Rough figures, taken from calculations and perturbed at random.

With exchange and correlation described by approximate hybrid DFT (HSE06), the bulk-to-interface segregation energy ΔE_seg (GaAs bulk reference) for Bi in place of As at the interface of Al0.5Ga0.5As on GaAs(001) (1.56×10¹⁴ per cm²) is about 0.0 eV.
For germanium sitting on gallium or indium sites where the In0.5Ga0.5As layer meets the underlying InP(001) (1.43×10¹⁴ per cm²), approximate DFT (r2SCAN) gives the bulk-to-interface segregation energy ΔE_seg (In0.5Ga0.5As bulk reference) as about 0.03 eV.
For N in place of As at the interface of In0.25Ga0.75As on GaAs(001) (0.78×10¹⁴ per cm²), the bulk-to-interface segregation energy ΔE_seg (GaAs bulk reference) at the approximate DFT (r2SCAN) level of theory is about -0.1 eV.
Going by approximate DFT (r2SCAN), the ΔE_seg (bulk Si → interface) for Ga_Ge or Ga_Si at the interface between Si and the Si0.75Ge0.25(001) substrate (0.83×10¹⁴ per cm²) (remark: the alloy is an ordered stand-in) should be about -0.11 eV.
Based on approximate DFT (r2SCAN), the bulk-to-interface segregation energy ΔE_seg (InP bulk reference) for antimony sitting on arsenic or phosphorus sites where the In0.5Al0.5As layer meets the underlying InP(001) (0.72×10¹⁴ per cm²) is estimated at about 0.0 eV.
The short answer is that the approximate DFT (r2SCAN) bulk-to-interface segregation energy ΔE_seg (GaN bulk reference) for tin sitting on aluminum or gallium sites where the AlN layer meets the underlying GaN(0001) (0.71×10¹⁴ per cm²) is about 0.28 eV.
Approximate DFT (r2SCAN) predicts the bulk-to-interface segregation energy ΔE_seg (Si0.75Ge0.25 bulk reference) for the Si0.75Ge0.25/Si(001) heterojunction with Be on an interfacial Ge or Si site (1.69×10¹⁴ per cm²) (remark: the alloy is an ordered stand-in) to be 0.09 eV.
For an interstitial Cl atom at the Si0.5Ge0.5-on-Si(110) interface (1.19×10¹⁴ per cm²) (remark: the alloy is an ordered stand-in), we find the approximate DFT (r2SCAN) ΔE_seg (bulk Si → interface) to be -0.17 eV.
Modelling zinc occupying the germanium site at the interface of GaAs grown on (110)-oriented germanium (1.46×10¹⁴ per cm²) with approximate hybrid DFT (HSE06), one finds that the ΔE_seg (bulk Ge → interface) is about -0.23 eV.
Approximate hybrid DFT (HSE06) puts the bulk-to-interface segregation energy ΔE_seg (Si0.5Ge0.5 bulk reference) for the Si0.5Ge0.5/Si(111) heterojunction with N on an interfacial Ge or Si site (1.95×10¹⁴ per cm²) (remark: another sort of site lies lower; the alloy is an ordered stand-in) at about -0.26 eV.
Based on approximate DFT (r2SCAN), the ΔE_seg (bulk Si → interface) for Be in place of Ge or Si at the interface of Si0.5Ge0.5 on Si(001) (0.84×10¹⁴ per cm²) (remark: the alloy is an ordered stand-in) is estimated at -0.5 eV.
With the approximate DFT (r2SCAN) functional, the bulk-to-interface segregation energy ΔE_seg (In0.25Ga0.75N bulk reference) for tin sitting on gallium or indium sites where the In0.25Ga0.75N layer meets the underlying GaN(0001) (0.95×10¹⁴ per cm²) works out to -0.10 eV.
Using approximate DFT (r2SCAN), we find that the bulk-to-interface segregation energy ΔE_seg (InP bulk reference) for sulfur sitting on arsenic or phosphorus sites where the In0.5Ga0.5As layer meets the underlying InP(001) (1.43×10¹⁴ per cm²) is -0.02 eV.
Approximate DFT (r2SCAN) | an interstitial Br atom at the GaAs-on-Ge(110) interface (1.46×10¹⁴ per cm²) (remark: another sort of site lies lower) | ΔE_seg (bulk Ge → interface) | about -0.31 eV
We report the approximate hybrid DFT (HSE06) bulk-to-interface segregation energy ΔE_seg (In0.5Al0.5As bulk reference) for an interfacial Fe impurity occupying the Al, Ga or In site in the In0.5Al0.5As-on-In0.5Ga0.5As(001) heterostructure (1.44×10¹⁴ per cm²) as 0.0 eV.
This section concerns P_N at the Al0.25Ga0.75N/GaN(0001) interface (0.71×10¹⁴ per cm²), whose bulk-to-interface segregation energy ΔE_seg (Al0.25Ga0.75N bulk reference) in approximate DFT (r2SCAN) is -0.33 eV.
Approximate DFT (r2SCAN) bulk-to-interface segregation energy ΔE_seg (Si0.75Ge0.25 bulk reference) for the Si0.75Ge0.25/Si(110) heterojunction with In on an interfacial Ge or Si site (1.19×10¹⁴ per cm²) (remark: the alloy is an ordered stand-in): 0.05 eV.
For Te substituting for Ge or Si at the interface of Ge grown on Si0.25Ge0.75(001) (1.59×10¹⁴ per cm²) (remark: the alloy is an ordered stand-in), approximate hybrid DFT (HSE06) gives the bulk-to-interface segregation energy ΔE_seg (Si0.25Ge0.75 bulk reference) as 0.0 eV.
